Properties predicted by machine learning for possibly hypothetical materials:

Calculations on amorphous Zr92Te5Si3 oxide with ML-r2SCAN+rVV10 (remark: a learned potential made the glass) yield a formation energy of -3.5 eV/atom. With ML-r2SCAN+rVV10, we obtain for non-crystalline 68.4MgO–13.2Nb$_{2}$O$_{5}$–9.9Al$_{2}$O$_{3}$–8.6La$_{2}$O$_{3}$ (mol%) (remark: a learned potential made the glass) a formation energy of -3.1 eV/atom.